Formula; Space group; Functional; Small-sphere absorption in water over the 400–700 nm range [μm²/μm³]
Al8ZnFe11Pt4; P-4m2; ML-r²SCAN; 17.9
orthorhombic Bi2PtZn5; Pbam, no. 55; ML-r²SCAN; 11.5
tetragonal Rh7RuZn6; I4/mmm, no. 139; ML-r²SCAN; 13.9
tetragonal Au2SnZn2; P4/mbm, no. 127; ML-r²SCAN; 8.46
orthorhombic Cr9Rh; Cmmm, no. 65; ML-r²SCAN; 8.56
RuRh4Pt4; C2/m; ML-r²SCAN; 7.04
cubic CaHfIr2; Fm-3m, no. 225; ML-r²SCAN; 23.9
monoclinic Nb2ReTi3; P2_1/m, no. 11; ML-r²SCAN; 12.1
tetragonal CuRh2Zn3; P4/mmm, no. 123; ML-r²SCAN; 19.3
La2ScGa8; P4/mmm; ML-r²SCAN; 13.8
hexagonal N2OSbSc4; P-6m2, no. 187; ML-r²SCAN; 29.7
Ge4Ir2Ru2C3; P63/mmc; ML-r²SCAN; 11.6
tetragonal Mg3NbPd12; P4/mmm, no. 123; ML-r²SCAN; 13.7
hexagonal NiY3Zn2; P6_3/mmc, no. 194; ML-r²SCAN+rVV10; 19.5
rhombohedral BaCu9Y2; R-3m, no. 166; ML-r²SCAN; 23.5
Ta2Co2Cu; P4/mbm; ML-r²SCAN; 9.8
Zr7InPb2N6Cl8; I4/m; ML-r²SCAN+U+rVV10; 12.3
hexagonal CuPdTh; P-62m, no. 189; ML-r²SCAN; 19.2
rhombohedral Au9La12Ni5Pb6; R3m, no. 160; ML-r²SCAN; 17.3
tetragonal N2NiRhRu6; P4/mmm, no. 123; ML-r²SCAN; 8.98
ScMo2Ga2; C2/m; ML-r²SCAN; 10.1
rhombohedral Cr5Ga2N3; R-3m, no. 166; ML-r²SCAN; 13.6
tetragonal Ga8La2Ni; P4/mmm, no. 123; ML-r²SCAN; 13.0
orthorhombic AlLaRu2Y; Imm2, no. 44; ML-r²SCAN; 13.1